Surrogate-model predictions

* Al3Sc(111) on a Ta-terminated TaN(0001) (tungsten carbide structure) substrate: surrogate r2SCAN+rVV10 (remark: this method has passed no lab check, and failed one on pairs that react) W_sep 4.26 J/m2
* bcc Cr(100)/tetragonal NbTe4(100) interface: surrogate r2SCAN+rVV10 W_sep 1.84 J/m2
* α-MoB(001)/fcc Pt(100) interface: surrogate r2SCAN+rVV10 W_sep 4.79 J/m2
* hexagonal K3Bi(0001)/cubic CdSe(110) interface: surrogate r2SCAN+rVV10 W_sep 0.49 J/m2
* hcp Os(0001)/tetragonal MoO2(001) interface: surrogate r2SCAN+rVV10 W_sep 2.4 J/m2
* cubic CoSi2(111)/orthorhombic W2C(111) interface: surrogate r2SCAN+rVV10 W_sep 4.12 J/m2
* hexagonal TiB2(0001)/orthorhombic SrCaGe(001) interface: surrogate r2SCAN+rVV10 (remark: this method failed a lab check: work of separation) W_sep 2.18 J/m2
* cubic ZrRh3(100)/cubic AlP(110) interface: surrogate r2SCAN+rVV10 (remark: this method failed a lab check: work of separation) W_sep 3.88 J/m2